Throughout this document, values are a machine-learned model's estimates of what the named functional would produce, not calculations or measurements. Some random noise has been added.

For the vacancy–silver complex (V_Se–Ag_i) in cubic ZnSe, we find the ML-predicted HSE06 hybrid DFT pair binding energy (neutral defects, energy cost of separating the pair) to be about 2.46 eV.
The ML-predicted HSE06 hybrid DFT number for the binding energy of the complex (neutral pair from neutral constituents, energy released on pairing) of a pair made of Br on the As site and S in an interstitial position in zinc blende gallium arsenide (F-43m, No. 216) is about 1.82 eV.
The ML-predicted HSE06 hybrid DFT result for the binding energy (energy cost of separating the pair) for neutral pair from neutral constituents of interstitial Cu next to interstitial Ti in anatase TiO2 (I41/amd) is about -0.3 eV.
ML-predicted HSE06 hybrid DFT E_b (neutral pair from neutral constituents, isolated defects minus complex) for Cr_i-Na_Ga in wurtzite GaN: about 5.1 eV.
Question: For the F_i–Bi_O center in rutile (titania), what is the binding energy Eb for neutral pair from neutral constituents (positive if bound) in ML-predicted HSE06 hybrid DFT? Answer: about 3.04 eV.
ML-predicted HSE06 hybrid DFT | ML WSe2 containing an extra Cr atom on the monolayer and B at a site normally held by W as nearest neighbours | neutral-pair binding energy | about 4.25 eV
The short answer is that the ML-predicted HSE06 hybrid DFT binding energy (positive if they attract) (between neutral defects) for C on O's site next to Pt on Sc's site in cubic Sc2O3 (Ia-3) is 1.6 eV.
The ML-predicted HSE06 hybrid DFT data give the defect-pair binding energy for one H atom in place of a host Se atom directly beside a single Au adatom in ML MoSe2 (remark: all defects neutral) as 2.0 eV.
Note that the ML-predicted HSE06 hybrid DFT binding energy Eb for neutral defects (> 0 is attractive) for a vacancy on the oxygen sublattice neighboring a germanium-on-copper substitution in Cu2O (No. 224) is about 1.2 eV.
For B on Al's site next to N on O's site in theta-Al2O3 (C2/m), the pair binding energy for neutral defects (> 0 is attractive) expected from ML-predicted HSE06 hybrid DFT is 0.7 eV.
The ML-predicted HSE06 hybrid DFT functional places the binding energy (positive if they attract) (between neutral defects) for interstitial C next to interstitial W in zinc-blende InP (F-43m) at about 3.3 eV.
This section concerns the Si_Al–Zr_i complex in alpha-aluminium oxide, whose Eb (neutral pair from neutral constituents, isolated defects minus complex) in ML-predicted HSE06 hybrid DFT is 2.2 eV.
This section concerns the silicon–silicon complex (Si_Ge–Si_Ge) in rutile germanium dioxide, whose pair binding energy (energy cost of separating the pair) for neutral defects in ML-predicted HSE06 hybrid DFT is 0.5 eV.
As for a Te–Nb defect pair (Te_{O}–Nb_{i}) in α-SnO, the pairing energy (positive = bound) for neutral pair from neutral constituents with ML-predicted HSE06 hybrid DFT comes out at -0.3 eV.
Our ML-predicted HSE06 hybrid DFT estimate of the binding energy E_b for neutral pair from neutral constituents (> 0 is attractive) for Br on O's site next to F on O's site in HfSiO4 (I41/amd) is 0.26 eV.
For a system consisting of the C–Y complex (C(O)–Y(La)) in A-lanthana, the ML-predicted HSE06 hybrid DFT association energy (energy cost of separating the pair) for neutral pair from neutral constituents is 0.2 eV.
The ML-predicted HSE06 hybrid DFT binding energy (positive if they attract) (between neutral defects) for the N–Ni complex (N_O–Niᵢ) in bixbyite indium oxide (Ia-3) is 2.90 eV.
ML-predicted HSE06 hybrid DFT pairing energy for neutral defects (positive if bound) for an interstitial vanadium atom adjacent to a Ti vacancy in anatase titanium(IV) oxide (#141): 8.53 eV.
